Estimated by a model fitted to DFT

SiO2 [P3221], Be migration by the interstitial mechanism, α-quartz, charge 0 by ML-estimated r²SCAN → migration barrier 1.13 eV
zinc-blende gallium phosphide, oxygen-chlorine pair (O_P–Cl_i) by surrogate HSE06 → binding energy (positive if they attract) (O_P(+1) + Cl_i(-1) → O_P–Cl_i(0)) 1.91 eV
monoclinic gallium(III) oxide, lithium-carbon pair (Li_Ga–C_i) by ML-predicted HSE06 → binding energy (positive if they attract) (Li_Ga(-1) + C_i(+2) → Li_Ga–C_i(+1)) 2.65 eV
theta-aluminum oxide, rhenium-potassium pair (Re_Al–K_i) by ML-predicted HSE06 → binding energy (positive if they attract) (Re_Al(0) + K_i(+1) → Re_Al–K_i(+1)) 0.24 eV
orthorhombic disilicon dinitride oxide [Cmc21], Cr_i diffusion, triply positive by ML-r²SCAN → migration barrier 0.72 eV
BAs [F-43m], La migration by the interstitial mechanism, zinc-blende, charge +3 by estimated r²SCAN → migration barrier 2.72 eV
3C-silicon carbide [F-43m], nitrogen-sulfur pair (N_Si–S_C) by ML-predicted HSE06 → binding energy (positive if they attract) (N_Si(+1) + S_C(+2) → N_Si–S_C(+3)) -0.65 eV
hexagonal lanthana [P-3m1], bromine-zirconium pair (Br_O–Zr_La) by ML-predicted HSE06 → binding energy (positive if they attract) (Br_O(-1) + Zr_La(-1) → Br_O–Zr_La(-2)) 0.76 eV
zinc-blende ZnSe [F-43m], Co_i diffusion, singly positive by ML-estimated HSE06 → migration barrier 0.41 eV
zinc-blende gallium antimonide [F-43m], copper-copper pair (Cu_i–Cu_i) by ML-HSE06 → binding energy (positive if they attract) (between neutral defects) 0.04 eV
monoclinic ZrO2 [P21/c], Ga on Zr's site next to interstitial Be by ML-HSE06 → binding energy (positive if they attract) (between neutral defects) 4.07 eV
monoclinic HfO2 [P21/c], interstitial Cr next to interstitial N by estimated HSE06 → binding energy (positive if they attract) (Cr_i(-1) + N_i(-3) → Cr_i–N_i(-4)) -0.11 eV